Calculated results with some random noise added

## α-quartz germanium dioxide, Li hopping between interstitial positions, 1+ charge state
approximate HSE06 results
E$_{m}$ along [0 0 1]: 0.39 eV